Properties predicted by machine learning for known or invented materials:

At the ML-DFT-r2SCAN level, PaTiIrPd (space group C2/c) shows an estimated E_g (with SOC) of 0.00 eV.
According to ML-DFT-HSE06, Li2S (space group Fm-3m, no. 225) has a refractive index anisotropy (Δn) of 0.000.
At the ML-r²SCAN+U level, Mn3TlP2O10 (space group Pnma) shows a c-axis hole effective mass of 8.2 mₑ.
At the ML-DFT-r2SCAN level, C9H11Cd2NO13 (space group P-1, no. 2) shows a C33 of 53 GPa.